Estimates from a network trained on simulations for real and hypothetical materials

Task: estimate the ML-r²SCAN result for TaSn2Si (space group Cmcm).
Answer: formation energy 0.1 eV/atom

Task: estimate the ML-r2SCAN+rVV10 with HSE06 band edges result for Cmcm ScGe2(010) on C2/m AlNbO4(110) (remark: this method failed a lab check).
Answer: electron barrier 0.5 eV

Task: estimate the ML-r²SCAN result for orthorhombic BeO2Sr (space group Cmce).
Answer: bulk modulus 107 GPa

Q: What does ML-r2SCAN+U give for SrZnNiO3 (space group P31m)?
A: The mean electron effective mass is 0.5 m_e.